an ML model of the study of a defect (r2SCAN, against HSE06's band edges) gives Sr incorporated on the Ga sublattice (Sr$_\text{Ga}$) in Ga$_{2}$Ag$_{2}$SeS$_{3}$ (space group C2, #5) (remark: further charges may be stable) an E$_{form}$ (mid-gap Fermi level, growth conditions favoring the defect) of 1.98 eV. ML-r2SCAN+rVV10 gives amorphous Au77Si23 oxide (remark: a learned potential made the glass) a formation energy of -1.25 eV atom⁻¹.